ML-r2SCAN+rVV10 predicts that the (100) surface plane of TiGeSe6 (#12) (from the bulk band edges) has an IP of 5.14 eV.

ML-DFT (r2SCAN) predicts that amorphous Ge35In15S29Te21 (remark: a learned potential made the glass) has an ε_s of 26.4.

an ML model of a dielectric-dependent hybrid + spin-orbit coupling predicts that β-Al0.25In0.25Ga1.5O3/β-Al0.75Ga1.25O3 on β-Al0.5Ga1.5O3(−201) (remark: this method failed a lab check) has an E_v(first layer) - E_v(second layer) of 0.28 eV.

ML-r2SCAN+rVV10 with HSE06 band edges gives Hf(0001)/TiO2(101) (anatase structure) an n-type Schottky barrier of 0.01 eV.

ML-r2SCAN+rVV10 gives Mg5Al2Te2Se4S2 (#2) an average lattice thermal conductivity κ_L at room temperature without isotope scattering (Boltzmann transport equation, r2SCAN) of 2.88 W/m-K.

ML-DFT (r2SCAN) predicts that non-crystalline Ge–As–Se (32 at.% Ge, 31 at.% As and 37 at.% Se) (remark: a learned potential made the glass) has an ε_s of 15.0.

ML-DFT (r2SCAN) gives the (11-2) surface plane of Y2AlRhO6 (#14) an IP of 5.30 eV.

ML-DFT (r2SCAN) predicts that a neutral Nb-site vacancy in Nb3Ge (#86) (under niobium-rich conditions) has a formation energy of 2.61 eV.

ML-hybrid DFT (HSE06) predicts that non-crystalline SiTiLaOx (Si:Ti:La = 50:27:23) (remark: a learned potential made the glass) has a predicted electronic gap counting tail states of 4.73 eV.

ML-DFT (r2SCAN) gives an AuBa gate electrode on a-HfO2 (remark: a learned potential made the glass) a work of separation W_sep without relaxation of 1.93 J/m^2.

ML-r2SCAN+rVV10 predicts that amorphous Se52Mg48 oxide (remark: a learned potential made the glass) has a density (d) of 3.92 g/cc.

ML-DFT (r2SCAN) gives a neutral Br vacancy in Si15O8Br14 (Cc) (Br-rich) a formation energy of 2.76 eV.